Estimated by a model fitted to DFT

1. Sc<sub>3</sub>InN (100)/ZrSiS (001): ML-r2SCAN+rVV10 work of separation 1.61 J/m²
2. Cmce Ba5Sb4(201) on F-43m YNiSb(110): ML-r2SCAN+rVV10 work of separation 1.56 J/m²
3. Ir (001) on top of WC-terminated W<sub>2</sub>C (110): ML-r2SCAN+rVV10 (remark: this method has passed no lab check, and failed one on pairs that react) work of separation 5.52 J/m²
4. Ru (10-11)/Ni<sub>3</sub>N (11-21): ML-r2SCAN+rVV10 work of separation 5.22 J/m²
5. Sr<sub>2</sub>Si (100)/RbAlF<sub>4</sub> (100): ML-r2SCAN+rVV10 work of separation 0.57 J/m²
6. GeSb<sub>2</sub>Te<sub>4</sub> (0001)/Bi<sub>2</sub>Te<sub>3</sub> (0001): ML-r2SCAN+rVV10 work of separation 0.32 J/m²
7. Pm-3m HfRu(110) on R-3c LaCuO3(11-20): ML-r2SCAN+rVV10 work of separation 5.27 J/m²
8. P3121 IrGe4(10-11) on I-42m Cu2CdSiTe4(001): ML-r2SCAN+rVV10 (remark: this method failed a lab check: work of separation) work of separation 0.78 J/m²